1. ZrWAl (Amm2), (100) surface: an ML model of the study of adsorption in HSE06 (starting from r²SCAN+rVV10's structures) oxygen adsorption energy calculated with the HSE06 hybrid functional -2.02 eV
2. Zr2Nb9V10Mo3Ir6 (10-11) (P-3m1, No. 164): an ML model of the study of adsorption in HSE06+D4 (starting from r²SCAN's structures) energy of adsorption of OH from the D4-corrected HSE06 hybrid functional -2.24 eV
3. Mn2Si3 (001) (I4/mmm, No. 139): ML-r2SCAN r²SCAN adsorption energy of H2O -0.50 eV
4. Mn4GeS8 (0001) (R-3m, No. 166): ML-r2SCAN r²SCAN adsorption energy of NH3 -0.87 eV